# Estimates from a network trained on simulations for known or invented materials (not first-principles results)

At the ML-r²SCAN level, melt-quenched amorphous Ge₀.₄₅Te₀.₂₆S₀.₂₉ (remark: a learned potential made the glass) shows an εs of 21.5. At the ML-r²SCAN level, a (022̄1)-oriented Al₃Mg₅SiBi₃ surface (R3m) shows a surface energy per unit area of 0.51 J/m². According to ML-r²SCAN+rVV10, melt-quenched amorphous Al₀.₈Ca₀.₁₁Ge₀.₀₉O₁.₄₉ (remark: a learned potential made the glass) has an energy of formation ΔEf of -3.08 eV/atom. According to ML-HSE06+SOC, InP₁₋ₓSbₓ (x = 0.3125)/In₀.₅₆₂₅Al₀.₂₅Ga₀.₁₈₇₅As (substrate: In₀.₈₁Al₀.₁₉As(001)) (remark: this method failed a lab check) has a band offset CBM(In₀.₅₆₂₅Al₀.₂₅Ga₀.₁₈₇₅As) − CBM(InP₀.₆₈₇₅Sb₀.₃₁₂₅) of -0.05 eV. According to ML-r²SCAN, a (101̄)-oriented surface of palladium zirconium telluride Pd₂ZrTe₃ (P2₁/m) has a work function φ of 5.00 eV. At the ML-r²SCAN level, a dilute Hf impurity in Sn (I4₁/amd) shows a solution energy relative to the elemental solute of 0.70 eV. At the ML-r²SCAN level, the Ba–Rh antisite pair in barium rhodium nitride Ba₃RhN₃ (P6₃/m) (charge: 0) shows an energy required to interchange two atoms on nearby lattice sites of 4.57 eV. At the ML-r²SCAN+rVV10 level, NaSn2Cl5 (P2) shows an average electron effective mass of 0.89 m0. At the ML-r²SCAN level, HfNb₂Cr₂Fe₅ intermetallic (Cm) shows a bare plasma frequency ωpl of 2.12 eV. At the ML-r²SCAN level, amorphous SiO2/HfO2 with an oxide layer of 75% Sc and 25% Ca (remark: a learned potential made the glass; this method failed a lab check; the HfO2 is largely crystalline) shows a threshold-voltage change (ΔVTH) of -0.334 V. According to ML-r²SCAN+rVV10, AsSeIBr (P21/c) (remark: without LO-TO splitting) has a highest-frequency Γ mode without LO–TO splitting of 275 cm^-1. According to ML-r²SCAN, a TaRh₃/c-BN (001) Schottky contact has an interface energy per unit area of 4.32 J/m². According to ML-r²SCAN+rVV10, SrF₂ (110) (Fm3̄m)/CeO₂ (110) (Fm3̄m) (remark: this method failed a lab check) has a work of separation of 1.57 J/m². At the ML-r²SCAN+U level, Tl₂Cr₄SbP₂O₁₄ (P1̄) shows an estimated energy gap of 1.07 eV. At the ML-r²SCAN level, a dilute Au impurity in ω-Hf shows a solution energy relative to the elemental solute of -0.45 eV. According to ML-r²SCAN, the magnesium mercury sulfide MgHg₃S₄ (Pmn2₁) (temperature: 300) has an isotopically pure average lattice thermal conductivity at 300 K (r2SCAN, BTE) of 0.53 W m-1 K-1. According to ML-r²SCAN, a (001)-oriented surface of Sr₅Sn₃ intermetallic (I4/mcm) has a work function φ of 3.64 eV. According to ML-r²SCAN, LiNb3O8 (C2/c) has a low-frequency dielectric constant of 32.5. At the ML model of a dielectric-dependent hybrid+SOC level, β-(AlₓIn₁₋ₓ)₂O₃ (x = 0.75)/β-Al₀.₂₅In₀.₅Ga₁.₂₅O₃ (substrate: β-Al₀.₅Ga₁.₅O₃(010)) (remark: this method failed a lab check) shows a band offset CBM(β-Al₀.₂₅In₀.₅Ga₁.₂₅O₃) − CBM(β-Al₁.₅In₀.₅O₃) of -1.14 eV. According to ML-r²SCAN+rVV10, Cd(0001) on SiO2(001) (α-cristobalite structure) (remark: this method failed a lab check) has a work of separation of 1.09 J/m². According to ML-HSE06+SOC, AlₓGa₁₋ₓP (x = 0.25)/AlₓGa₁₋ₓAs (x = 0.5625) (substrate: Al₀.₅₆₂₅Ga₀.₄₃₇₅As(110)) (remark: this method failed a lab check) has a band offset CBM(Al₀.₅₆₂₅Ga₀.₄₃₇₅As) − CBM(Al₀.₂₅Ga₀.₇₅P) of 0.27 eV. According to an ML model of a dielectric-dependent hybrid+SOC, β-AlInₓGa₁₋ₓO₃ (x = 0.5)/β-Al₁.₂₅In₀.₅Ga₀.₂₅O₃ (substrate: β-Ga₂O₃(001)) (remark: this method failed a lab check) has a band offset VBM(β-AlIn₀.₅Ga₀.₅O₃) − VBM(β-Al₁.₂₅In₀.₅Ga₀.₂₅O₃) of 0.13 eV. At the ML-RPBE level, a (001)-oriented surface of lithium copper phosphide Li₅Cu₄P₆ (Immm) shows an E_ads of OH (RPBE) of -0.45 eV. At the ML-DD-RSH-CAM level, Co on Mg's site in Ca2MgAs2 (Cmc21) (remark: further charges may be stable) shows an acceptor ionization energy (0/-) of 1.40 eV.